Surrogate-model predictions

The (Ca_Ga + Sc_Ga) complex in wurtzite GaN was studied in estimated HSE06 (remark: shallow levels aren't counted), where its transition level above valence band (+1/0) equals 0.07 eV.

The (Ba_Hf + Te_O) complex in monoclinic HfO2 was studied in ML-HSE06 (remark: shallow levels aren't counted), where its transition level above valence band (0/-2) equals 2.73 eV.

Within surrogate HSE06, the (Fe_i + H_i) complex in h-BN (remark: shallow levels aren't counted) is found to have a transition level above valence band (0/-1) of 5.16 eV.

Within ML-estimated HSE06, the (Be_Sn + N_O) complex in rutile SnO2 (remark: shallow levels aren't counted) is found to have a transition level above valence band (+5/+4) of 0.26 eV.